Rough figures, taken from calculations and perturbed at random.

We consider the interface of In0.25Ga0.75N on GaN(0001), for which the approximate HSE06 conduction band step from GaN to In0.25Ga0.75N is about -0.59 eV.
The approximate HSE06 prediction for the conduction band step from GaN to AlN of the AlN/GaN(0001) interface is 1.3 eV.
In this work, the conduction band step from GaAs to Al0.5Ga0.5As for the Al0.5Ga0.5As/GaAs(001) interface at the approximate r2SCAN level is about 0.12 eV.
Based on approximate r2SCAN, the conduction band step from InP to In0.5Ga0.5As for the In0.5Ga0.5As/InP(001) interface is estimated at about -0.34 eV.
We report the approximate r2SCAN conduction band step from Si to Ge for the interface of Ge on Si(001) as about 0.34 eV.
At the approximate r2SCAN level, the conduction band step from GaN to AlN for the AlN/GaN(0001) interface is about 1.55 eV.
For the conduction band step from InP to In0.5Al0.5As of the In0.5Al0.5As/InP(001) interface, approximate HSE06 yields about 0.44 eV.
In the approximate r2SCAN description of the Al0.25Ga0.75As/GaAs(001) interface, the conduction band step from GaAs to Al0.25Ga0.75As is 0.22 eV.
If approximate HSE06 is used for the Al0.25Ga0.75N/GaN(0001) interface, the resulting conduction band step from GaN to Al0.25Ga0.75N is about 0.4 eV.
Approximate r2SCAN puts the conduction band step from Si to Ge for the interface of Ge on Si(001) at about 0.35 eV.
This section concerns the interface of Si0.5Ge0.5 on Si(110) (remark: the alloy is an ordered stand-in), whose conduction band step from Si to Si0.5Ge0.5 in approximate r2SCAN is 0.15 eV.
Estimated conduction band step from GaN to In0.25Ga0.75N for the interface of In0.25Ga0.75N on GaN(0001) (approximate HSE06): -0.64 eV.
The entry for the interface of Si on Si0.75Ge0.25(001) (remark: the alloy is an ordered stand-in) records the approximate r2SCAN conduction band step from Si0.75Ge0.25 to Si as about -0.14 eV.
Checked the approximate HSE06 conduction band step from Ge to GaAs for the interface of GaAs on Ge(001) and got about -0.41 eV.
